Estimates, from a fitted model

# ML-estimated band gap [eV]; ML-estimated thermal conductivity [W/(m K)]; ML-estimated shear modulus [GPa]; ML-estimated atomic volume [Å³]
Cd0.75In2.1Ag0.198Cu0.002Te4, 0.88 0.94 14 34.4
O0.6S0.4, 3.53 3.58 6.9 17.84
S0.2Se0.8, 1.96 1.33 9 26.7
Cs2RbFeCl6, 2.22 0.87 7.6 30.7
La4Si3S6O6, 4.22 2.18 37 18.30
Cu1.222In0.2Ga4.987Se7.591 [P-42m], 1.68 2.88 26 23.6
Ru3InAlSe9, 0.78 2.10 36 20.5
AlCd2SbCl4, 2.82 0.92 10 28.3
Y2Eu2K2S7, 1.84 1.77 23 25.9
TcCrLa2RbO10, 2.12 1.82 27 15.30
Mo9Zr3Y2O36, 3.31 2.30 30 16.15
SnTe0.95Ge0.05, 0.27 2.01 20 31.6
Cd3Sb2S2Cl8, 3.36 0.56 11 25.8
BaZn0.02Cd1.98P2, 1.36 3.14 33 25.2
AgN0.25Nb0.75O3, 2.67 0.77 25 12.65
KB5.07C0.6 [Pm-3m], 2.15 24.1 110 10.21
CsTe2N6, 2.67 1.78 9 22.4
RbInS2O6, 4.79 1.72 15 15.98
Bi0.55Sb1.45Te2.73S0.27, 0.26 0.85 19 31.7
K4Hg0.9Sn0.1As2, 1.15 0.98 7.7 37.7
NiS4Yb2, 1.20 1.77 33 19.76
EuSc4Cu3O12 [Im-3], 1.61 4.70 80 10.77
K2O4Zn, 3.75 1.62 18 16.01
Cd0.94Mg0.06Fe2O4, 1.89 6.2 52 11.72
O0.05P2S6.95, 2.63 2.47 6.9 25.4
ZnNa4Se3, 2.96 1.83 13 24.9
AgInMg4Se6, 2.28 1.12 17 25.5
Mg0.11Mn0.89GeN2, 2.74 12.2 76 12.04
Mn0.97Co0.03V2O6, 1.30 3.66 40 11.46
Al2MgSr2BaF14, 10.35 1.60 35 12.98
BiDyTe2O9, 3.08 1.54 55 13.41
BaSm1.88La0.12S4, 2.68 1.22 32 25.9